Surrogate-model predictions

surrogate r2SCAN+rVV10 run on BaAg5(0001)/ScNi2(111) stack finished: work per unit area to separate the interface into two free surfaces = 2.72 J m-2
surrogate r2SCAN+rVV10 run on Cu2ZnSiTe4(103)/aluminum nitride (0001)A stack finished: work per unit area to separate the interface into two free surfaces = 1.12 J m-2
surrogate r2SCAN+rVV10 run on rhenium(0001) bonded to lanthanum aluminate (10−10) (remark: this method failed a lab check: a work of adhesion's change between two substrates) finished: reversible work per unit area to separate the interface into two free surfaces = 1.2 J m-2
surrogate r2SCAN+rVV10 run on Pnma BaBr2(100) on Fd-3m Ge(111) finished: work per unit area to separate the interface into two free surfaces = 0.56 J m-2
surrogate r2SCAN+rVV10 run on rubidium oxide (110)/Sr4As2O(001) stack finished: work per unit area to separate the interface into two free surfaces = 0.7 J m-2
surrogate r2SCAN+rVV10 run on P213 CoSi(100) on Pnma PbBr2(100) (remark: this method failed a lab check: work of separation) finished: work per unit area to separate the interface into two free surfaces = 0.78 J m-2
surrogate r2SCAN+rVV10 run on copper aluminum disulfide (101)/strontium oxide (100) stack finished: work per unit area to separate the interface into two free surfaces = 0.56 J m-2
surrogate r2SCAN+rVV10 run on cesium hydride (110)/barium sulfide (100) stack finished: work per unit area to separate the interface into two free surfaces = 0.46 J m-2